Machine-learning estimates, not calculations

estimated DFT-HSE06 run on diamond cubic Si in Fd-3m, interstitial Co next to interstitial Cu finished: Eb (> 0 is attractive) for n-type limit, EF = Ec = 0.64 eV
ML-estimated DFT-HSE06 run on monoclinic gallia, C substitutional on O adjacent to a Na interstitial defect (C_O–Na_i) finished: Eb (> 0 is attractive) for (C_O-Na_i) (q = +5) from C_O (q = +4) + Na_i (q = +1) = -1.52 eV
ML-DFT-HSE06 run on IGZO in P2/m, monoclinic, Ag substitutional on In adjacent to a Sn substitutional on In (AgIn–SnIn), ordered alloy structure (remark: shallow levels aren't counted) finished: trap level Et − Ev (+2/+1) = 0.03 eV
ML-DFT-HSE06 run on aluminum nitride, Hf substitutional on Al adjacent to a K interstitial defect (Hf_Al–K_i) (remark: shallow levels aren't counted) finished: trap level Et − Ev (0/-1) = 5.33 eV
surrogate DFT-HSE06 run on 4H-silicon carbide in P6_3mc, hexagonal, Al substitutional on C adjacent to a Sc substitutional on Si (AlC–ScSi) (remark: shallow levels aren't counted) finished: trap level Et − Ev (+4/+3) = 0.07 eV
estimated DFT-r2SCAN run on aluminium oxide in R-3c, rhombohedral, diffusion of Al-site Re via Al vacancies, corundum, -1 charge state finished: migration barrier = 3.08 eV
surrogate DFT-HSE06 run on gallium(III) nitride, Ca substitutional on Ga adjacent to a Zr substitutional on Ga (CaGa–ZrGa) (remark: shallow levels aren't counted) finished: trap depth Ec − Et (+1/0) = 3.05 eV
estimated DFT-HSE06 run on monoclinic ZrO2 in P21/c, Si on Zr's site next to W on Zr's site (remark: shallow levels aren't counted) finished: trap level Et − Ev (+2/+1) = 3.24 eV
surrogate DFT-r2SCAN run on gallium(III) arsenide, Sc interstitial migration, +3 charge state finished: migration barrier = 1.62 eV
ML-predicted DFT-HSE06 run on hafnium dioxide in Pca2_1, orthorhombic, La substitutional on Hf adjacent to a P substitutional on Hf (LaHf–PHf) (remark: shallow levels aren't counted) finished: trap level Et − Ev (0/-2) = 4.44 eV
surrogate DFT-HSE06 run on CuAu-I ordered InGaAs2, Al substitutional on In adjacent to a Se substitutional on As (AlIn–SeAs), ordered alloy structure finished: Eb (> 0 is attractive) for (Al_In-Se_As) (q = +1) from Al_In (q = 0) + Se_As (q = +1) = -0.1 eV
ML-DFT-HSE06 run on Si2N2O in Cmc21, Mo on Si's site next to P on N's site (remark: shallow levels aren't counted) finished: trap level Et − Ev (-1/-2) = 5.86 eV
ML-DFT-HSE06 run on germanium, Cl interstitial defect adjacent to a Li interstitial defect (Cl_i–Li_i) finished: Eb (> 0 is attractive) for (Cl_i-Li_i) (q = +2) from Cl_i (q = +1) + Li_i (q = +1) = 0.03 eV
estimated DFT-HSE06 run on alpha-quartz silicon dioxide, Ge substitutional on Si adjacent to a K substitutional on Si (GeSi–KSi) (remark: shallow levels aren't counted) finished: trap level Et − Ev (0/-1) = 1.95 eV
ML-DFT-HSE06 run on zinc(II) selenide, As substitutional on Se adjacent to a Cl substitutional on Se (AsSe–ClSe) (remark: shallow levels aren't counted) finished: trap level Et − Ev (+1/0) = 0.18 eV
ML-estimated DFT-HSE06 run on 2H-molybdenum(IV) sulfide in P6_3/mmc, hexagonal, N substitutional on S adjacent to a Cr interstitial defect (N_S–Cr_i) finished: Eb (> 0 is attractive) for neutral pair from neutral constituents = 1.84 eV